{"compound": "lithium cerium tetraphosphate(023) surface", "space_group": "C2/c", "system": "from the bulk band edges", "method": "ML-r²SCAN+U", "ionisation energy [eV]": 6.49}
{"compound": "rubidium pentafluoroaluminate(101) surface", "space_group": "P4/mmm", "system": "from the bulk band edges", "method": "ML-r²SCAN", "ionisation energy [eV]": 7.54}
{"compound": "Cs2F10H4Ni(10-1) surface", "space_group": "P2_1/c", "system": "from the bulk band edges", "method": "ML-r²SCAN+U", "ionisation energy [eV]": 8.62}
{"compound": "Ba3O5Sn(101) surface", "space_group": "I4/mcm", "system": "from the bulk band edges", "method": "ML-HSE", "ionisation energy [eV]": 4.97}
{"compound": "C14H18MgO(100) surface", "space_group": "C2/c", "system": "from the bulk band edges", "method": "ML-r²SCAN", "ionisation energy [eV]": 4.53}
{"compound": "CaGeO17S4Ti(100) surface", "space_group": "P4_2nm", "system": "from the bulk band edges", "method": "ML-HSE", "ionisation energy [eV]": 10.40}
{"compound": "NOPr3S2(10-1) surface", "space_group": "C2/m", "system": "from the bulk band edges", "method": "ML-HSE", "remark": "4f levels left out", "ionisation energy [eV]": 5.17}
{"compound": "SrMo2O6", "space_group": "Pmn21", "system": "(210) surface, from the bulk band edges", "method": "ML-HSE", "ionisation energy [eV]": 5.25}